Properties predicted by machine learning (not calculations):

Crystal, Theory, Remark, Work of separation [J/m²]
TiN(001)/YVO4(110) stack, ML-r2SCAN+rVV10, this method failed a lab check, 1.03
Bi(0001) on ZrO2(101) (tetragonal zirconia structure), ML-r2SCAN+rVV10, this method failed a lab check, 0.34
La(001)/Mo-terminated MoC(0001) stack, ML-r2SCAN+rVV10, this method failed a lab check, 2.71
Mg(0001)/OsB2(210) stack, ML-r2SCAN+rVV10, this method failed a lab check, 2.59